Calculated results with some random noise added

{"compound": "α-quartz SiO2", "space_group": "P3221", "system": "one Sn atom in place of a host Si atom immediately neighbouring the C-on-O substitution", "method": "approximate HSE06", "binding energy when E_F lies at mid-gap [eV]": 0.65}
{"compound": "bixbyite In2O3", "system": "empty In lattice site directly beside one Zn atom in place of a host In atom", "method": "approximate HSE06", "remark": "Zn_In–v_In(-4) may not be converged", "energy of the -1/-4 transition above the valence band top [eV]": 2.14}
{"compound": "monoclinic ZrO2", "space_group": "P21/c", "system": "vacant O site and substitutional Sr on the Zr site side by side", "method": "approximate HSE06", "pair binding energy at total charge -1 [eV]": 1.09}
{"compound": "Hf0.5Zr0.5O2 in hafnia's polar orthorhombic form, with Hf and Zr in alternate (001) planes", "system": "silicon on the hafnium site beside a F_O substitution", "method": "approximate HSE06", "remark": "some electrons of F_O–Si_Hf(-5) may be the host's own; F_O–Si_Hf(-5) may not be converged; some electrons of Si_Hf(-2) may be the host's own", "binding energy evaluated at the conduction band's bottom [eV]": 1.08}
{"compound": "wurtzite GaN", "system": "single Ca atom replacing Ga adjacent to one H atom in an interstitial position", "method": "approximate HSE06", "binding energy (positive if they attract) (between neutral defects) [eV]": 4.19}
{"compound": "CaF2", "space_group": "Fm-3m", "system": "Sb on interstitial sites in the +3 charge state, fluorite-type", "method": "approximate r2SCAN", "remark": "4 of the search's elastic bands or relaxations gave no result, which could hide a lower path; r2SCAN's barrier changed by -0.60 eV from the smaller supercell to the larger, so it may not be converged in the cell's size", "migration enthalpy (in all three dimensions) [eV]": 2.27}
{"compound": "wurtzite AlN", "system": "Y_Al substitutional defect directly beside a single Hf atom replacing Al", "method": "approximate HSE06", "binding energy (positive if they attract) (Hf_Al(+1) + Y_Al(0) → Hf_Al–Y_Al(+1)) [eV]": 0.1}
{"compound": "diamond cubic Si", "system": "Se_Si-O_i pair", "method": "approximate HSE06", "binding energy associated with Se_Si(0) + O_i(0) → Se_Si–O_i(0) [eV]": 0.19}
{"compound": "4H-SiC", "system": "N_C-V_C pair with charge -1", "method": "approximate r2SCAN", "migration enthalpy (within the (0 0 1) plane) [eV]": 3.54}
{"compound": "baddeleyite-type HfO2", "system": "Y_Hf-F_i pair", "method": "approximate HSE06", "remark": "Y_Hf–F_i(0) can rearrange into a lower defect; the host may rearrange around Y_Hf–F_i(0); the host may rearrange around Y_Hf–F_i(-1); Y_Hf–F_i can rearrange into a lower defect", "ε(0/-1) above the valence band maximum [eV]": 0.86}
{"compound": "β-Ga2O3", "system": "complex of Mg at a Ga site and a S_O substitution", "method": "approximate HSE06", "remark": "Mg_Ga–S_O(+5) has rearranged away from the named sites; Mg_Ga–S_O(+5) may not be converged; S_O(+4) may not be converged; the host may rearrange around S_O(+4)", "defect-pair binding energy for Mg_Ga(+1) + S_O(+4) → Mg_Ga–S_O(+5) [eV]": 3.53}
{"compound": "wurtzite ZnO", "space_group": "P63mc", "system": "F atom occupying an O site next to a H atom at an interstitial site", "method": "approximate HSE06", "remark": "F_O–H_i(+2) is lower with its parts further apart", "ε(+2/0) above the valence band maximum [eV]": 2.15}
{"compound": "β-Si3N4", "space_group": "P63/m", "system": "Hf on Si's site next to a vacancy of N", "method": "approximate HSE06", "E(-1/-2) − E_VBM [eV]": 4.42}
{"compound": "α-Al2O3", "system": "complex of the H_i defect and one H atom in an interstitial position at nearest-neighbour separation", "method": "approximate HSE06", "binding energy (positive if they attract) (H_i(+1) + H_i(+1) → H_i–H_i(+2)) [eV]": 0.44}
{"compound": "zinc-blende GaAs", "system": "B on the Ga site paired with N replacing an As atom", "method": "approximate HSE06", "remark": "B_Ga–N_As(-2) has rearranged away from the named sites", "transition level above valence band (0/-2) [eV]": 1.27}
{"compound": "bulk 2H-WSe2", "system": "complex of O replacing a Se atom and a vacancy on the W site", "method": "approximate HSE06", "charge transition level (-1/-2) below the conduction band minimum [eV]": 0.46}